Surrogate-model predictions

{"compound": "orthorhombic Ti6Ge5 (010) on rhombohedral RbTmO2 (10-14)", "method": "surrogate r2SCAN+rVV10", "remark": "this method failed a lab check: work of separation", "work of separation W_sep [J m⁻²]": 1.42}
{"compound": "hexagonal Nb5N6 (10-10) on hexagonal NiSb (10-10)", "method": "surrogate r2SCAN+rVV10", "work of separation W_sep [J m⁻²]": 1.83}
{"compound": "tetragonal Sn (110) on monoclinic TaSb2 (001)", "method": "surrogate r2SCAN+rVV10", "work of separation W_sep [J m⁻²]": 2.1}
{"compound": "Pm-3m LaZn(110) on P63/mmc Lu(0001)", "method": "surrogate r2SCAN+rVV10", "work of separation W_sep [J m⁻²]": 2.25}
{"compound": "fcc Pd (110) on zinc-blende BeTe (111)B", "method": "surrogate r2SCAN+rVV10", "remark": "this method failed a lab check: work of separation", "work of separation W_sep [J m⁻²]": 2.12}
{"compound": "bcc W (110) on hexagonal CrSi2 (10-10)", "method": "surrogate r2SCAN+rVV10", "remark": "this method failed a lab check: work of separation", "work of separation W_sep [J m⁻²]": 4.74}
{"compound": "rock-salt NdTe (100) on rhombohedral AgScO2 (01-12)", "method": "surrogate r2SCAN+rVV10", "remark": "this method failed a lab check: work of separation", "work of separation W_sep [J m⁻²]": 1.3}
{"compound": "P213 RhSi(100) on Cmcm ZrSi2(010)", "method": "surrogate r2SCAN+rVV10", "work of separation W_sep [J m⁻²]": 3.15}
{"compound": "tetragonal V3B2 (201) on fcc Au (110)", "method": "surrogate r2SCAN+rVV10", "work of separation W_sep [J m⁻²]": 3.29}
{"compound": "K (110) coating on SrMoO4 (001) (scheelite structure)", "method": "surrogate r2SCAN+rVV10", "remark": "this method failed a lab check: a work of adhesion's change between two substrates", "work of separation W_sep [J m⁻²]": 0.52}
{"compound": "orthorhombic CrB (111) on antiperovskite Ti3InN (100)", "method": "surrogate r2SCAN+rVV10", "work of separation W_sep [J m⁻²]": 4}
{"compound": "trigonal CdAs2O6 (10-10) on cubic BaTe (100)", "method": "surrogate r2SCAN+rVV10", "work of separation W_sep [J m⁻²]": 0.94}
{"compound": "I4/mcm CuAl2(110) on Pm-3m YPt3(100)", "method": "surrogate r2SCAN+rVV10", "work of separation W_sep [J m⁻²]": 5.2}
{"compound": "Pm-3m NdCd(110) on R-3m CuRhO2(10-14)", "method": "surrogate r2SCAN+rVV10", "remark": "this method failed a lab check: work of separation", "work of separation W_sep [J m⁻²]": 3.77}
{"compound": "cubic TaN (100) on monoclinic Ti8Se3 (001)", "method": "surrogate r2SCAN+rVV10", "work of separation W_sep [J m⁻²]": 2.69}
{"compound": "P4/mmm PdHg(101) on I4/mcm CsN3(110)", "method": "surrogate r2SCAN+rVV10", "remark": "this method failed a lab check: work of separation", "work of separation W_sep [J m⁻²]": 0.2}
{"compound": "I4/mmm TiAl3(001) on Pnma MoO3(100)", "method": "surrogate r2SCAN+rVV10", "remark": "this method failed a lab check: work of separation", "work of separation W_sep [J m⁻²]": 3.1}
{"compound": "Pt (001) coating on Co-terminated CoSi (111) (FeSi structure)", "method": "surrogate r2SCAN+rVV10", "remark": "this method has passed no lab check, and failed one on pairs that react", "work of separation W_sep [J m⁻²]": 4.26}
{"compound": "I4/mmm MoSi2(001) on Fm-3m LaMg3(111)", "method": "surrogate r2SCAN+rVV10", "work of separation W_sep [J m⁻²]": 2.91}
{"compound": "cubic RuAl (110) on tetragonal AgLaOS (102)", "method": "surrogate r2SCAN+rVV10", "remark": "this method failed a lab check: work of separation", "work of separation W_sep [J m⁻²]": 1.62}
{"compound": "C2/m Hf2Te(001) on I4/mmm Y2BiO2(001)", "method": "surrogate r2SCAN+rVV10", "work of separation W_sep [J m⁻²]": 1.51}
{"compound": "bcc Mo (100) on orthorhombic Te2SO7 (010)", "method": "surrogate r2SCAN+rVV10", "remark": "this method failed a lab check: work of separation", "work of separation W_sep [J m⁻²]": 1.1}
{"compound": "orthorhombic BiTi8O7 (010) on orthorhombic SiSe2 (010)", "method": "surrogate r2SCAN+rVV10", "remark": "this method failed a lab check: work of separation", "work of separation W_sep [J m⁻²]": 0.46}
{"compound": "hexagonal TaS2 (0001) on cubic MgAu (111)", "method": "surrogate r2SCAN+rVV10", "work of separation W_sep [J m⁻²]": 1.59}